Estimated by a model fitted to DFT

Crystal, Method, Work of separation [J/m^2]
Cmcm SrSn(001) on P63/mmc V2GaC(0001), estimated r2SCAN+rVV10, 2.16